compound, symmetry, system, theory, work function Φ [eV]
LaNiAsH, P4/nmm, (100) facet, ML-r2SCAN, 3.40
CrFe, Cmme, (110) facet, ML-PBEsol, 4.60
AlRhSb, Ima2, (110) surface, ML-r2SCAN, 4.57
Ni2Pt6Sn, C2/m, (001) surface, ML-r2SCAN, 4.98
NdMgSn, I4/mmm, (101) facet, ML-r2SCAN, 3.00
Sn2Ga3Zn, R-3m, (10-14) surface, ML-r2SCAN, 4.22
Li₂ZrGa, P4/nmm, (001) facet, ML-r2SCAN, 2.91
InRhSn₂, Cmcm, (001) facet, ML-r2SCAN, 4.31